Surrogate-model predictions

compound  space group  system  method  remark  result
α-Al2O3  -  missing oxygen atom beside iodine on the oxygen site  ML-predicted HSE06  shallow levels aren't counted  thermodynamic +3/+2 level above the valence band 3.39 eV
hexagonal GaN  -  Ge_Ga-Be_i pair  surrogate HSE06  -  binding energy (positive if they attract) (Ge_Ga(+1) + Be_i(+2) → Ge_Ga–Be_i(+3)) -1.04 eV
ZrO2  P21/c  vacancy-mediated C_O (V_O partner) in charge state -2, monoclinic  estimated r2SCAN  -  migration barrier 2.93 eV
HfSiO4  I41/amd  Sr-on-Hf substitution next to one Sc atom in place of a host Si atom  ML-predicted HSE06  shallow levels aren't counted  +1/0 level, VBM-referenced 0.36 eV
beta-Ga2O3  C2/m  complex of substitutional Sc on the Ga sublattice and an O interstitial  surrogate HSE06  shallow levels aren't counted  transition level below conduction band (+1/0) 2.8 eV
4H-SiC  P63mc  Mo_C-V_C pair  surrogate HSE06  shallow levels aren't counted  +2/+1 thermodynamic level (from VBM) 1.18 eV
polar orthorhombic HfO2  -  complex of substitutional Be on the Hf sublattice and a Fe atom occupying a Hf site  surrogate HSE06  -  binding energy (positive if they attract) (between neutral defects) 0.9 eV
orthorhombic Si2N2O  -  substitutional S on the N site paired with La occupying one Si site at nearest-neighbour distance  estimated HSE06  -  binding energy in the neutral charge state 5.13 eV
2H-MoS2  P63/mmc  Al on Mo's site next to interstitial O  ML-estimated HSE06  -  binding energy (positive if they attract) (Al_Mo(-3) + O_i(0) → Al_Mo–O_i(-3)) 0.09 eV
wurtzite AlN  -  P_Al-S_N pair  surrogate HSE06  -  binding energy (positive if they attract) (between neutral defects) 1.96 eV
diamond (carbon)  -  pair made of Mg on a lattice site and vanadium on a lattice site  estimated HSE06  shallow levels aren't counted  donor ionization energy (+/0) 3.06 eV
InGaZnO4  P2/m  nearest-neighbor pair of a K interstitial and a missing O atom, an ordered alloy  surrogate HSE06  shallow levels aren't counted  +3/+1 level, VBM-referenced 2.13 eV
α-quartz SiO2  -  C on Si's site next to Nb on Si's site  estimated HSE06  shallow levels aren't counted  -1/-2 thermodynamic level (from VBM) 7.66 eV
zinc-blende BAs  -  nearest-neighbor pair of an extra, interstitial nitrogen atom and manganese substituting for boron  ML-HSE06  shallow levels aren't counted  transition level above valence band (+1/0) 0.28 eV
Nb  -  Pd on the Nb site paired with a Nb vacancy, bcc  estimated r2SCAN  -  migration barrier 1.27 eV
Si-I  -  Ag_Si substitution next to a Li atom at an interstitial site  estimated HSE06  shallow levels aren't counted  transition level above valence band (+1/0) 0.36 eV